Approximate values from a learned model for real and hypothetical materials (not first-principles results):

Calculations on Hg1 In1 N1 O1 in Pmc2_1 with ML-r²SCAN+SOC yield a r2SCAN gap with the coupling of 0.2 eV.
With ML-r²SCAN+SOC, we obtain for Na2Y2BeTe5 in P-1 a r2SCAN gap with the coupling of 1.4 eV.
With ML-r²SCAN+SOC, we obtain for ordered Ca6Fe2Se4.5S4.5 in P1 a r2SCAN gap with the coupling of 0.9 eV.
With ML-r²SCAN+SOC, we obtain for KSrCl3 in C2/m a r2SCAN gap with the coupling of 5.9 eV.
Calculations on MgAlGaTe4 in I-4 with ML-r²SCAN+SOC yield a r2SCAN gap with the coupling of 1.6 eV.
With ML-r²SCAN+SOC, we obtain for Ca1 F8 Na2 Ti1 in Imm2 a r2SCAN gap with the coupling of 4.9 eV.
Calculations on B10 Br2 H10 N2 Si1 in P-1 with ML-r²SCAN+SOC yield a r2SCAN gap with the coupling of 3.7 eV.
With ML-r²SCAN+SOC, we obtain for Ge1 Na1 Se5 Sr5 in Cm a r2SCAN gap with the coupling of 1.6 eV.
Calculations on As2 Ba1 Ca1 Cd1 in Cmc2_1 with ML-r²SCAN+SOC yield a r2SCAN gap with the coupling of 0.9 eV.
With ML-r²SCAN+SOC, we obtain for In3 O30 Sb15 Y2 in P2_1/m a r2SCAN gap with the coupling of 2.3 eV.
Calculations on Ca1 Ge1 S2 in C2/c with ML-r²SCAN+SOC yield a r2SCAN gap with the coupling of 1.4 eV.
With ML-r²SCAN+SOC, we obtain for C2H6Cd in P2_1/c a r2SCAN gap with the coupling of 3.8 eV.
Calculations on Br6 Hg1 Pb2 in C2/m with ML-r²SCAN+SOC yield a r2SCAN gap with the coupling of 2.3 eV.
With ML-r²SCAN+SOC, we obtain for ordered Mg0.2Cd0.8F2 in I4/mmm a r2SCAN gap with the coupling of 4.1 eV.
With ML-r²SCAN+SOC, we obtain for ordered NbI3Br0.5Cl0.5 in P4_2/nnm a r2SCAN gap with the coupling of 0.8 eV.
Calculations on Bi1 Br6 K2 Na1 in R3 with ML-r²SCAN+SOC yield a r2SCAN gap with the coupling of 2.8 eV.
With ML-r²SCAN+SOC, we obtain for Bi3 Mg10 O16 Y1 in P1 a r2SCAN gap with the coupling of 2.0 eV.
With ML-r²SCAN+SOC, we obtain for Pt1 S4 Se2 Tc2 in P3m1 a r2SCAN gap with the coupling of 0.4 eV.
With ML-r²SCAN+SOC, we obtain for C12H8F6O3 in P-1 a r2SCAN gap with the coupling of 3.2 eV.
Calculations on Sr5Ti2N6 in P-1 with ML-r²SCAN+SOC yield a r2SCAN gap with the coupling of 2.1 eV.
With ML-r²SCAN+SOC, we obtain for C24H44Cu2O10 in P-1 a r2SCAN gap with the coupling of 1.9 eV.
Calculations on Bi3 Cl4 La1 O4 in C222_1 with ML-r²SCAN+SOC yield a r2SCAN gap with the coupling of 2.6 eV.
With ML-r²SCAN+SOC, we obtain for Sr4Ca2MgW2O13 in C2/m a r2SCAN gap with the coupling of 3.4 eV.
Calculations on La6N3Se4H in Pnma with ML-r²SCAN+SOC yield a r2SCAN gap with the coupling of 1.4 eV.